In0.125Al0.875P/In0.6875Ga0.3125As0.1875P0.8125, (001) orientation, at the in-plane lattice constant of In0.0625Ga0.9375P / ML-HSE06 + SOC (remark: this method failed a lab check) / electron barrier from the first layer into the second 0.1 eV
TaCuAu4 in P4/mmm, no. 123, (113) face / ML-RPBE / adsorption energy of H by RPBE -0.2 eV
bilayer Tl2Se / ML-r2SCAN+rVV10 (remark: this method failed a lab check) / work of separation 0.38 J/m²
MnAl6Ga2Bi3S18 in P-1, no. 2, Be_Ga / ML-r2SCAN+rVV10 with HSE06 band edges (remark: further charges may be stable) / transition level above valence band (0/-1) 0.5 eV
SrCaSe2 in P4/nmm, N on Se's site, in the growth that favours it most / ML-r2SCAN+rVV10 with HSE06 band edges (remark: further charges may be stable) / formation energy with Fermi level in mid gap 1.8 eV
Ag16MgCd7Si8S32 in Cm, no. 8 / ML-r2SCAN+rVV10 / shear modulus 15 GPa
Sr6Hf2AgO11 in R32 / ML-HSE06 with spin-orbit coupling where it matters, over all directions / electron effective mass 3 m_e
crystalline V3RuC4 on amorphous HfO2 with 7 O/nm² between them / ML-DFT (r2SCAN) (remark: a learned potential made the glass; this method failed a lab check) / effective work function 4.6 eV